Estimates, from a fitted model

# ML-estimated highest optical phonon frequency [cm⁻¹]
ZrC₀.₉₉N₀.₀₁ 463
aluminum monosulfide (AlS) 478
BrCo₂Pr₂ 239
CaHOF 2822
I4/mmm Tb2MgO4 632
cesium tetrabromopalladate(II) (Cs₂PdBr₄) 240
K₄.₉Cs₀.₁Ge₂F₁₃ 611
KPdC₂ 2138
SrAlSnH 1150
BaVN₃ 1015
Zn₃Si₂Te₆ 441
I-4m2 LuZr₃ 167
TaC₀.₀₄₆₄N₀.₈₈₀₇ 668
GdNiAsO 458
KGa₀.₉₉Bi₀.₀₁Te₂ 228
BiAgOTe 367